# ML estimates for known or invented materials (not simulated directly)

ML-r²SCAN run on intermetallic ZrOsBe4 in No. 216 finished: electronic permittivity = 23.3
ML-r²SCAN run on MgTiGe3O9 in P-1 finished: electronic permittivity by r2SCAN = 4.33
ML-HSE06 run on CdLu2O4 in Fd-3m finished: electronic permittivity = 3.75
ML-r2SCAN and r2SCAN+rVV10 run on C2GaF5 in No. 15 finished: electronic permittivity = 2.22
ML-HSE06 run on barium lanthanum manganese nitride (BaLaMnN4) in No. 11 finished: electronic permittivity = 5.67
ML-PBE0 run on GdBO3 in No. 190 finished: electronic permittivity = 3.17
ML-r2SCAN and r2SCAN+rVV10 run on GaGeNSe in P3m1 finished: electronic permittivity = 7.46
ML-r²SCAN run on RbErW2O8 in C2/c finished: electronic permittivity by r2SCAN = 4.07
ML-r²SCAN run on magnesium zinc arsenide (MgZn2As2) in No. 137 finished: electronic permittivity by r2SCAN = 12.7
ML-r2SCANh run on Ba2ThF8 in I4/mmm finished: electronic permittivity = 2.32
ML-HSE06 run on Na4(BH4)3Br in No. 13 finished: electronic permittivity = 2.48
ML-HSE06 run on CaTaSiO4N in No. 15 finished: electronic permittivity = 3.99
ML-HSE06 run on thallium yttrium tungsten oxide (TlYW2O8) in No. 188 finished: electronic permittivity = 4.06
ML-r²SCAN run on BaSc2Cu12Te3S6 in No. 2 finished: electronic permittivity by r2SCAN = 11.2
ML-HSE06 run on BeNiP2O7 in C2/c finished: electronic permittivity = 2.81
ML-r²SCAN run on BaMg6Te3Se4 in No. 122 finished: electronic permittivity by r2SCAN = 4.88
ML-r²SCAN run on Ga2N3H3 in P42mc finished: electronic permittivity = 3.71
ML-r²SCAN run on Ba2Sm2O5 in P21/c finished: electronic permittivity = 4.06
ML-HSE06 run on Sn2Se3O8 in No. 15 finished: electronic permittivity = 3.63
ML-r²SCAN run on gadolinium titanium oxide (Gd4Ti3O12) in No. 148 finished: electronic permittivity = 5.42
ML-HSE06 run on calcium manganese iodide (Ca2MnI6) in No. 64 finished: electronic permittivity = 3.88
ML-r²SCAN run on Rb2S4Te6·2H2O in C2 finished: electronic permittivity = 7.38
ML-r2SCAN+U and HSE06 run on radium tantalum vanadium oxide (Ra2TaVO6) in No. 139 finished: electronic permittivity = 4.82
ML-r²SCAN run on Bi4Ru2O11 in P-1 finished: electronic permittivity by r2SCAN = 11.0
ML-HSE06, on the structure from r2SCAN run on CuMg2Nb2O8 in P21/c finished: electronic permittivity = 4.18
ML-HSE06 run on KNa3SrV2O14 in No. 2 finished: electronic permittivity = 2.70
ML-HSE06 run on RuAsTe in No. 14 finished: electronic permittivity = 16.5
ML-HSE06 run on TbCu(C2O4)(SO4)·H2O in No. 12 finished: electronic permittivity = 2.71
ML-HSE06 run on Sc2O2Se in No. 194 finished: electronic permittivity = 5.95
ML-HSE06 run on IrSiS in No. 14 finished: electronic permittivity = 12.0
ML-r2SCAN+U and HSE06 run on NaNiPO4 in No. 62 finished: electronic permittivity = 2.85
ML-r²SCAN run on K3ZnSnAsP12 in No. 1 finished: electronic permittivity by r2SCAN = 6.13